{"formula": "AgLaO5Rb3Ta", "sg": "P-1", "xc": "ML-r2SCAN", "static permittivity": 11.4}
{"formula": "O2SYb2", "sg": "P-3m1", "xc": "ML-PBEsol+U", "static permittivity": 14.2}
{"formula": "K4O7P2", "sg": "P-1", "xc": "ML-HSE06", "static permittivity": 6.9}
{"formula": "F3MoSi", "sg": "P212121", "xc": "ML-r2SCAN+U and HSE06", "static permittivity": 5.98}
{"formula": "Br5K3Zn", "sg": "I4/mcm", "xc": "ML-r2SCAN+rVV10 and HSE06", "static permittivity": 6.6}
{"formula": "InMo4O6", "sg": "Cm", "xc": "ML-HSE06", "static permittivity": 24.0}
{"formula": "Ba3MoO6", "sg": "R-3", "xc": "ML-r2SCAN", "static permittivity": 19.9}
{"formula": "Sr2LaF7", "sg": "P3m1", "xc": "ML-r2SCAN", "static permittivity": 11.9}
{"formula": "Al3Cd2Ga10O12F19", "sg": "Cc", "xc": "ML-PBEsol+U", "static permittivity": 9.9}
{"formula": "Ca2Pd(OH)8", "sg": "P21/c", "xc": "ML-r2SCAN", "static permittivity": 8.3}
{"formula": "Ag3SbTe4", "sg": "Pmn21", "xc": "ML-r2SCAN", "static permittivity": 15.1}
{"formula": "O4RhV", "sg": "I41/amd", "xc": "ML-r2SCAN", "static permittivity": 14.5}
{"formula": "Cd4SeS3", "sg": "R3m", "xc": "ML-r2SCAN and r2SCAN+rVV10", "static permittivity": 9.0}
{"formula": "Cl6Rb2W", "sg": "C2/m", "xc": "ML-r2SCAN+U+rVV10 and HSE06", "static permittivity": 6.09}
{"formula": "BaO2S3Sn3", "sg": "Cc", "xc": "ML-r2SCAN and r2SCAN+rVV10", "static permittivity": 16.4}
{"formula": "AlBr3NS", "sg": "P21/c", "xc": "ML-r2SCAN", "static permittivity": 5.29}